{"compound": "K8Rb3Ta2O6F9", "space_group": "#2", "method": "ML-r2SCAN", "E_coh [eV per atom]": 4.61}
{"compound": "Hf4Ta5Bi2C5", "space_group": "#13", "method": "ML-r2SCAN", "E_coh [eV per atom]": 7.39}
{"compound": "NbNi5Si2", "space_group": "#33", "method": "ML-r2SCAN", "E_coh [eV per atom]": 5.38}
{"compound": "Sr2FeS4", "space_group": "Cmce", "method": "ML-r2SCAN", "E_coh [eV per atom]": 4.38}
{"compound": "C7H6CuCl3N2", "space_group": "#9", "method": "ML-r2SCAN+rVV10", "E_coh [eV per atom]": 4.70}
{"compound": "Hf8O3N", "space_group": "#12", "method": "ML-r2SCAN", "E_coh [eV per atom]": 7.13}
{"compound": "Ge8H12Br2Se", "space_group": "#15", "method": "ML-r2SCAN+rVV10", "E_coh [eV per atom]": 2.97}
{"compound": "Cu5Ni6Ir16Pt5", "space_group": "#62", "method": "ML-r2SCAN", "E_coh [eV per atom]": 5.92}
{"compound": "Rb9O2", "space_group": "#11", "method": "ML-r2SCAN", "E_coh [eV per atom]": 1.89}
{"compound": "Th3SrRu6N2", "space_group": "#166", "method": "ML-r2SCAN", "E_coh [eV per atom]": 6.14}
{"compound": "Sr2AgSb", "space_group": "#38", "method": "ML-r2SCAN+rVV10", "E_coh [eV per atom]": 3.23}
{"compound": "BaY2Zr2", "space_group": "#127", "method": "ML-r2SCAN", "E_coh [eV per atom]": 4.08}
{"compound": "Tl3HgF6", "space_group": "#14", "method": "ML-r2SCAN", "E_coh [eV per atom]": 3.04}
{"compound": "CoNi18Te18Pd", "space_group": "#65", "method": "ML-r2SCAN+rVV10", "E_coh [eV per atom]": 3.87}
{"compound": "FeTaMo6Se16", "space_group": "#38", "method": "ML-r2SCAN+rVV10", "E_coh [eV per atom]": 4.54}
{"compound": "CaPt2Ge2", "space_group": "#12", "method": "ML-r2SCAN", "E_coh [eV per atom]": 5.06}
{"compound": "Ra2LuReO6", "space_group": "#25", "method": "ML-r2SCAN", "E_coh [eV per atom]": 6.07}
{"compound": "V2NbPd8", "space_group": "#12", "method": "ML-r2SCAN", "E_coh [eV per atom]": 4.73}
{"compound": "Pu3Cl3F5", "space_group": "#189", "method": "ML-r2SCAN", "E_coh [eV per atom]": 5.18}
{"compound": "Mg5Zn3As2P8", "space_group": "P1", "method": "ML-r2SCAN+rVV10", "E_coh [eV per atom]": 3.15}
{"compound": "BaSrNbAl", "space_group": "#216", "method": "ML-r2SCAN", "E_coh [eV per atom]": 3.26}
{"compound": "Ti6Cu5Pt", "space_group": "#71", "method": "ML-r2SCAN", "E_coh [eV per atom]": 4.68}
{"compound": "BiTiTeO6", "space_group": "#163", "method": "ML-r2SCAN", "E_coh [eV per atom]": 4.73}
{"compound": "C22H20N6O10Zn", "space_group": "#2", "method": "ML-r2SCAN+rVV10", "E_coh [eV per atom]": 5.03}
{"compound": "La5AsTe4", "space_group": "I4/mmm", "method": "ML-r2SCAN+rVV10", "E_coh [eV per atom]": 5.25}
{"compound": "CeAuBa", "space_group": "#186", "method": "ML-r2SCAN", "E_coh [eV per atom]": 3.62}
{"compound": "RhMnIr2", "space_group": "P4/mmm", "method": "ML-r2SCAN", "E_coh [eV per atom]": 5.97}
{"compound": "NH4Ga3H8", "space_group": "#63", "method": "ML-r2SCAN+rVV10", "E_coh [eV per atom]": 2.65}
{"compound": "Rh3Mg50Ti", "space_group": "#156", "method": "ML-r2SCAN", "E_coh [eV per atom]": 2.02}
{"compound": "Li2BaPu2O7", "space_group": "#139", "method": "ML-r2SCAN", "E_coh [eV per atom]": 5.57}
{"compound": "Heusler Co2TaAl", "method": "ML-r2SCAN", "E_coh [eV per atom]": 5.82}
{"compound": "Ba2HfMoO6", "space_group": "#6", "method": "ML-r2SCAN", "E_coh [eV per atom]": 6.45}